Properties predicted by machine learning for real and hypothetical materials (not first-principles results)

formula, symmetry, case, theory, remark, result
GaNi2Si3, "Pn-3m, no. 224", -, ML-DFT-r2SCAN, -, absorption of a small sphere in water (700 to 1350 nm) 9.4 μm²/μm³
BaMgBO3F, "Cm, no. 8", -, ML-DFT-r2SCAN, -, total infrared intensity 4228 km/mol
rutile-type silica (110)/CuPd (110) interface, -, -, ML-r2SCAN+rVV10, this method failed a lab check, contact angle 118 degrees
Mg2RhZn3, P4/mmm, -, ML-DFT-r2SCAN, -, elastic constant (C66) 72.5 GPa
C14H14Cl2CuBi2O, P21, -, ML-r2SCAN+rVV10 shifted to the HSE06 gap, -, direct absorption at 589 nm 0.0 per μm
YAgBi, P63/mmc, -, ML-DFT-r2SCAN, -, resistivity times mean free path along best axis 86 ×10⁻¹⁶ Ω m²
GaRu2La6, "C2/m, no. 12", -, ML-DFT-r2SCAN, -, colour CIELAB (L*) 80.6
V2SrO5, "Pmmn, no. 59", -, ML-r2SCAN+U, -, magnetic moment 0.000 μB per atom
Pm-3n tungsten (100) contact to R-3m magnesium cyanamide (01-12), -, -, ML-r2SCAN+rVV10 with HSE06 band edges, this method failed a lab check, hole barrier 3.02 eV
Pna21 magnesium silicon nitride (010)/C2/c niobium pentoxide (100) heterostructure, -, -, ML-r2SCAN+rVV10 with HSE06 band edges, -, conduction offset (film less substrate) 2.41 eV
C15H22O2(10-4), "P21, no. 4", from the bulk band edges, ML-DFT-HSE06, -, electron affinity 1.04 eV
RbGaH4, P4/mmm, -, ML-DFT-r2SCAN, -, Debye temperature of the mean phonon frequency 1372 K
B-terminated magnesium diboride (0001)/vanadium (110) interface, -, -, ML-r2SCAN+rVV10, this method failed a lab check, work of adhesion (at most twice the metal's surface energy) 5.7 J/m²
Zn2Be3Mg3S8, "R3m, no. 160", -, ML-r2SCAN+rVV10, -, cohesive energy 4.06 eV/atom
MnInO5N, "P21/c, no. 14", -, ML-r2SCAN+U, -, vibrational free energy (100 K) 82.3 meV/atom
Im-3m radium (111)/R3m molybdenum disulfide (0001) interface, -, -, ML-r2SCAN+rVV10, -, shortest distance across 3.13 Å
InZn12Pd3, "P4/mmm, no. 123", -, ML-DFT-r2SCAN, -, daylight through a 10 nm film 23.5 %
RhMnAgO4, "Imma, no. 74", -, ML-r2SCAN+U, -, vibrational free energy (600 K) -47 meV/atom
Pd3Sr, "R-3m, no. 166", -, ML-DFT-r2SCAN, -, volume 19.2 Å³ per atom
Sc2EuO4, "I-42d, no. 122", -, ML-DFT-r2SCAN, -, magnetic moment 0.926 μB per atom
BaSrCa4F12, C2/m, -, ML-r2SCAN + spin-orbit coupling, -, r2SCAN gap with the coupling 7.48 eV
P63/mmc Sm(0001) on P2/c NiWO4(120), -, -, ML-r2SCAN+rVV10, -, shortest distance across 2.23 Å
Au7Pd3Zn21Y, "C2/m, no. 12", -, ML-DFT-r2SCAN, -, Debye temperature 240 K
Zr6La6Se2S4O15, "Pca21, no. 29", -, ML-r2SCAN+rVV10, -, Young's modulus 135 GPa